Estimates for ideal, clean interfaces

ML-predicted r2SCAN+rVV10 predicts that a film of NbB(001) [Cmcm] on Na₂HgO₂(001) [I4/mmm] (remark: this method failed a lab check: work of separation) has an ideal work of separation of 2.2 J/m².

ML-predicted r2SCAN+rVV10 gives a film of AuSn(0001) [P6₃/mmc] on Pt₂Si(100) [I4/mmm] an ideal work of separation of 2.2 J/m².

ML-predicted r2SCAN+rVV10 gives Cu(001) on a WSi₂(101) (molybdenum disilicide structure) substrate (remark: this method has passed no lab check, and failed one on pairs that react) an ideal work of separation of 3.2 J/m².

ML-predicted r2SCAN+rVV10 gives a film of WC(101̄1) [P6̄m2] on Ge₄As₂Te₇(0001) [R3̄m] (remark: this method failed a lab check: work of separation) an ideal work of separation of 1.7 J/m².

ML-predicted r2SCAN+rVV10 predicts that P63/mmc MoTe2(0001) on I4/mmm K2UO4(001) has an ideal work of separation of 0.3 J/m².

ML-predicted r2SCAN+rVV10 gives CuZn(110) on a HfO₂(110) (polar orthorhombic hafnia structure) substrate (remark: this method failed a lab check: a work of adhesion's change between two substrates) an ideal work of separation of 1.3 J/m².

ML-predicted r2SCAN+rVV10 gives a film of WTe₂(001) [Pmn2₁] on Ca₂Pt₃O₈(0001) [R3̄m] (remark: this method failed a lab check: work of separation) an ideal work of separation of 0.5 J/m².

ML-predicted r2SCAN+rVV10 predicts that a film of Pd(100) [Fm3̄m] on ZnS(100) [F4̄3m] (remark: this method failed a lab check: work of separation) has an ideal work of separation of 2.3 J/m².

ML-predicted r2SCAN+rVV10 predicts that a film of SnF₄(001) [I4/mmm] on Ba₂MgWO₆(100) [Fm3̄m] has an ideal work of separation of 0.7 J/m².

ML-predicted r2SCAN+rVV10 gives a film of PtIn₂(110) [Fm3̄m] on FePt(101) [P4/mmm] an ideal work of separation of 2.7 J/m².

ML-predicted r2SCAN+rVV10 predicts that P-4m2 CdZnTe2(001) [zincblende (100)] on Fm-3m PbSe(100) has an ideal work of separation of 0.6 J/m².

ML-predicted r2SCAN+rVV10 gives Pm-3m ScRh3(110) on F-43m CuBr(110) (remark: this method failed a lab check: work of separation) an ideal work of separation of 1.8 J/m².

ML-predicted r2SCAN+rVV10 predicts that a film of PdCu₃(110) [Pm3̄m] on BaZnF₄(010) [Cmc2₁] (remark: this method failed a lab check: work of separation) has an ideal work of separation of 0.5 J/m².

ML-predicted r2SCAN+rVV10 gives a film of NiSi₂(111) [Fm3̄m] on YSi₂(101) [I4₁/amd] an ideal work of separation of 2 J/m².

ML-predicted r2SCAN+rVV10 gives a film of Hf₅Ge₃(101̄0) [P6₃/mcm] on Nb₂Se(100) [C2/m] an ideal work of separation of 2.9 J/m².

ML-predicted r2SCAN+rVV10 gives Ti(0001) on MoSi2(110) (molybdenum disilicide structure) (remark: this method has passed no lab check, and failed one on pairs that react) an ideal work of separation of 4.6 J/m².

ML-predicted r2SCAN+rVV10 gives a film of Ta₅B₆(010) [Cmmm] on GeS(100) [Pnma] (remark: this method failed a lab check: work of separation) an ideal work of separation of 1.2 J/m².

ML-predicted r2SCAN+rVV10 predicts that a film of Th(100) [Fm3̄m] on AlGaAs₂(100) [P4̄m2] [zincblende (110)] (remark: this method failed a lab check: work of separation) has an ideal work of separation of 2 J/m².

ML-predicted r2SCAN+rVV10 predicts that a film of Y₂C(0001) [R3̄m] on YGa₂(112̄0) [P6/mmm] has an ideal work of separation of 2.3 J/m².

ML-predicted r2SCAN+rVV10 predicts that Pnma SrZrO3(001) on I-42d CuGaTe2(110) has an ideal work of separation of 0.8 J/m².

ML-predicted r2SCAN+rVV10 predicts that P63/mmc Al5C3N(0001) on P6322 BaAl2O4(0001) has an ideal work of separation of 1.6 J/m².

ML-predicted r2SCAN+rVV10 predicts that Fe(110) on Sb2O3(100) (valentinite structure) (remark: this method failed a lab check: a work of adhesion's change between two substrates) has an ideal work of separation of 1 J/m².

ML-predicted r2SCAN+rVV10 predicts that a film of PrMg(100) [Pm3̄m] on Sr₄As₂O(001) [I4/mmm] (remark: this method failed a lab check: work of separation) has an ideal work of separation of 0.9 J/m².

ML-predicted r2SCAN+rVV10 predicts that Ca(111) on a CoSi₂(111) (fluorite structure) substrate (remark: this method has passed no lab check, and failed one on pairs that react) has an ideal work of separation of 2.9 J/m².